# Output of a DFT surrogate for known or invented materials

We ran ML-r2SCAN+rVV10 on CaAl₂P₂Te (space group No. 160) and found that its maximum phonon frequency is 462 cm⁻¹. We ran ML-r2SCAN+rVV10 on BAlBr6 (space group P-1) and found that its maximum phonon frequency is 713 cm⁻¹.